Tc3Ni gate on amorphous ZrO2 by ML-DFT-r2SCAN (remark: a learned potential made the glass; this method failed a lab check) → effective metal work function 4.3 eV
crystalline Ta3Re gate on amorphous ZrO2 by ML-DFT-r2SCAN (remark: a learned potential made the glass; this method failed a lab check) → effective metal work function 3.8 eV
Ta3Cd gate on amorphous ZrO2, with 7 O/nm² at the interface by ML-DFT-r2SCAN (remark: a learned potential made the glass; this method failed a lab check) → effective metal work function 4.0 eV
Lu3Pt gate on amorphous HfO2 by ML-DFT-r2SCAN (remark: a learned potential made the glass; this method failed a lab check) → effective metal work function 3.3 eV
Fe3Cd on amorphous ZrO2 with 4.5 O/nm² between them by ML-DFT-r2SCAN (remark: a learned potential made the glass; this method failed a lab check) → effective metal work function 4.5 eV
crystalline Ta3ZrN4 gate on amorphous SiO2 by ML-DFT-r2SCAN (remark: a learned potential made the glass; this method failed a lab check) → effective metal work function 4.6 eV
ZrLa gate on amorphous SiO2 by ML-DFT-r2SCAN (remark: a learned potential made the glass; this method failed a lab check) → effective metal work function 3.1 eV
Sc3Ru gate on amorphous SiO2 by ML-DFT-r2SCAN (remark: a learned potential made the glass; this method failed a lab check) → effective metal work function 3.3 eV
PtSc3 gate on amorphous HfO2, with 7 O/nm² at the interface by ML-DFT-r2SCAN (remark: a learned potential made the glass; this method failed a lab check) → effective metal work function 3.4 eV
crystalline HfMoC2 gate on amorphous HfO2, with 2 O/nm² at the interface by ML-DFT-r2SCAN (remark: a learned potential made the glass; this method failed a lab check) → effective metal work function 4.2 eV
AuTc gate on amorphous HfSiO4, with 7 O/nm² at the interface by ML-DFT-r2SCAN (remark: a learned potential made the glass; this method failed a lab check) → effective metal work function 5.8 eV
Hf3Ta gate on amorphous Al2O3 by ML-DFT-r2SCAN (remark: a learned potential made the glass; this method failed a lab check) → effective metal work function 3.7 eV
crystalline Ti3ScC4 on amorphous HfSiO4 with 4.5 O/nm² between them by ML-DFT-r2SCAN (remark: a learned potential made the glass; this method failed a lab check) → effective metal work function 3.9 eV
BiHf gate on amorphous HfO2, with 7 O/nm² at the interface by ML-DFT-r2SCAN (remark: a learned potential made the glass; this method failed a lab check) → effective metal work function 3.9 eV
crystalline VN gate on amorphous HfSiO4, with 7 O/nm² at the interface by ML-DFT-r2SCAN (remark: a learned potential made the glass; this method failed a lab check) → effective metal work function 5.5 eV
crystalline W3HfN4 on amorphous SiO2 by ML-DFT-r2SCAN (remark: a learned potential made the glass; this method failed a lab check) → effective metal work function 4.6 eV
Os3Ti on amorphous SiO2 by ML-DFT-r2SCAN (remark: a learned potential made the glass; this method failed a lab check) → effective metal work function 4.2 eV
crystalline Ta3ZrN4 gate on amorphous ZrO2, with 2 O/nm² at the interface by ML-DFT-r2SCAN (remark: a learned potential made the glass; this method failed a lab check) → effective metal work function 4.0 eV
Co3Sr gate on amorphous HfO2 by ML-DFT-r2SCAN (remark: a learned potential made the glass; this method failed a lab check) → effective metal work function 3.3 eV
Mg3W gate on amorphous Al2O3 by ML-DFT-r2SCAN (remark: a learned potential made the glass; this method failed a lab check) → effective metal work function 3.4 eV
Ir3Cu gate on amorphous SiO2 by ML-DFT-r2SCAN (remark: a learned potential made the glass; this method failed a lab check) → effective metal work function 4.6 eV
crystalline MoTi gate on amorphous ZrO2, with 2 O/nm² at the interface by ML-DFT-r2SCAN (remark: a learned potential made the glass; this method failed a lab check) → effective metal work function 3.7 eV
crystalline HfTaC2 on amorphous ZrO2 by ML-DFT-r2SCAN (remark: a learned potential made the glass; this method failed a lab check) → effective metal work function 3.8 eV
Ca3Tl gate on amorphous SiO2 by ML-DFT-r2SCAN (remark: a learned potential made the glass; this method failed a lab check) → effective metal work function 3.0 eV
NbY gate on amorphous SiO2 by ML-DFT-r2SCAN (remark: a learned potential made the glass; this method failed a lab check) → effective metal work function 3.2 eV
PdRu on amorphous HfO2 with 7 O/nm² between them by ML-DFT-r2SCAN (remark: a learned potential made the glass; this method failed a lab check) → effective metal work function 5.9 eV
crystalline Nb3ScN4 gate on amorphous Al2O3, with 2 O/nm² at the interface by ML-DFT-r2SCAN (remark: a learned potential made the glass; this method failed a lab check) → effective metal work function 4.6 eV
crystalline NiTc on amorphous HfO2 by ML-DFT-r2SCAN (remark: a learned potential made the glass; this method failed a lab check) → effective metal work function 4.4 eV
Sc3Zr gate on amorphous SiO2 by ML-DFT-r2SCAN (remark: a learned potential made the glass; this method failed a lab check) → effective metal work function 3.4 eV
largely disordered RuZr on amorphous Al2O3 with 4.5 O/nm² between them by ML-DFT-r2SCAN (remark: a learned potential made the glass; this method failed a lab check) → effective metal work function 3.9 eV
crystalline NbWC2 gate on amorphous HfO2, with 4.5 O/nm² at the interface by ML-DFT-r2SCAN (remark: a learned potential made the glass; this method failed a lab check) → effective metal work function 4.2 eV
largely disordered AuTi gate on amorphous ZrO2, with 4.5 O/nm² at the interface by ML-DFT-r2SCAN (remark: a learned potential made the glass; this method failed a lab check) → effective metal work function 3.9 eV